Machine-learning estimates, not calculations

- Pm-3m FeCo(110) on C2/m MgV2O6(10-1): ML-predicted r2SCAN+rVV10 (remark: this method failed a lab check: work of separation) separation work 1.7 J m⁻²
- silver indium oxide (01-12) with an InGaSb₂(100) [zincblende (110)] overlayer: ML-predicted r2SCAN+rVV10 separation work 0.7 J m⁻²
- praseodymium oxyselenide (0001) with a copper gallium diselenide (110) overlayer: ML-predicted r2SCAN+rVV10 separation work 0.7 J m⁻²
- trinickel phosphide (100) with a HfIr₃(100) overlayer: ML-predicted r2SCAN+rVV10 separation work 4.4 J m⁻²
- I4/mmm MoSi2(101) on P63/mmc Sr(0001): ML-predicted r2SCAN+rVV10 separation work 2.1 J m⁻²
- magnesium stannide (110) with a beryllium sulfide (100) overlayer: ML-predicted r2SCAN+rVV10 separation work 0.8 J m⁻²
- titanium silicon carbide (0001) with a rhenium(10-10) overlayer: ML-predicted r2SCAN+rVV10 separation work 5.7 J m⁻²
- germanium monosulfide (100) with a Cu₂SnTe₃(121) overlayer: ML-predicted r2SCAN+rVV10 (remark: this method failed a lab check: work of separation) separation work 0.3 J m⁻²
- NdGa₂(10-11) with a diniobium carbide (100) overlayer: ML-predicted r2SCAN+rVV10 separation work 3.1 J m⁻²
- indium(101) with a copper(II) sulfide (0001) overlayer: ML-predicted r2SCAN+rVV10 separation work 1.1 J m⁻²
- bismuth disulfide (10-1) with a V₃B₄(110) overlayer: ML-predicted r2SCAN+rVV10 (remark: this method failed a lab check: work of separation) separation work 2.3 J m⁻²
- zirconium monogermanide (110) with a tungsten monoboride (001) overlayer: ML-predicted r2SCAN+rVV10 separation work 2.8 J m⁻²